formula  symmetry  system  functional  result
monoclinic CNbPV  #5  -  ML-r²SCAN  formation energy -0.79 eV per atom
GeSi3  R3m  (01-18) surface, from the bulk band edges  ML-HSE06  ionisation energy 5.17 eV